Within ML-r²SCAN+rVV10, rhombohedral CaPrPTe [#160] is found to have an electron eff. mass (ab plane) of 0.35 m0.
Within ML-r²SCAN+rVV10, trigonal CuBi7Br22 [#156] is found to have an electron eff. mass (ab plane) of 0.59 m0.
Within ML-r2SCAN meta-GGA, tetragonal Sr3As2 [#137] is found to have an electron eff. mass (ab plane) of 0.265 m0.
hexagonal YAl3C3 [#194] was studied in ML-r2SCAN meta-GGA, where its electron eff. mass (ab plane) equals 0.275 m0.